Approximate values from a learned model (not first-principles results)

[ML-r²SCAN+rVV10] cubic BP (110) on tetragonal SnO2 (101) (remark: this method failed a lab check): ideal work of separation (W_sep) = 2.85 J m-2
[ML-DFT (r2SCAN)] AlNaO2 (space group P63/mmc): direction-averaged phonon thermal conductivity of the isotopically pure crystal at 300 K from the Boltzmann transport equation with r2SCAN = 22.2 W/(m·K)
[ML-DFT (r2SCAN)] Sr2Ce2YAg6F22 (space group P-1): formation energy per atom = -2.97 eV atom⁻¹
[ML-r²SCAN+rVV10] Lu3Zr2Bi3 (space group P63/mcm): modulus of elasticity in shear = 42.3 GPa